Within ML-r²SCAN+rVV10, C15H17F2IO2 (P2_1) is found to have a formation energy per atom of -0.24 eV/atom.